Estimates for ideal, clean interfaces

We ran ML-estimated r2SCAN+rVV10 on YGe(111) with a lithium(100) overlayer and found that its work of separation (WoS) is 1.28 J m⁻². When Pm-3m ZrRu(111) on F-43m BN(111)B is calculated with ML-estimated r2SCAN+rVV10 (remark: this method failed a lab check: work of separation), the work of separation (WoS) is 4.35 J m⁻². We ran ML-estimated r2SCAN+rVV10 on scandium diboride (10−11) (aluminium diboride type) with a platinum(111) overlayer (remark: this method has passed no lab check, and failed one on pairs that react) and found that its interfacial cleavage energy is 4.19 J m⁻². We ran ML-estimated r2SCAN+rVV10 on P63/mmc Er(10-11) on P42/mnm TiO2(110) (remark: this method failed a lab check: work of separation) and found that its work of separation (WoS) is 3.41 J m⁻². When yttrium hexaboride (111) with a LaGa2(0001) overlayer is calculated with ML-estimated r2SCAN+rVV10, the work of separation (WoS) is 1.82 J m⁻². When silver thiophosphate (010) with a Cu2CdSiS4(010) overlayer is calculated with ML-estimated r2SCAN+rVV10, the work of separation (WoS) is 0.71 J m⁻². When Cmcm YGe(001) on Fm-3m ScSb(100) is calculated with ML-estimated r2SCAN+rVV10, the work of separation (WoS) is 1.11 J m⁻². We ran ML-estimated r2SCAN+rVV10 on palladium diarsenide (110) with a chromium aluminum carbide (10-10) overlayer and found that its work of separation (WoS) is 1.75 J m⁻².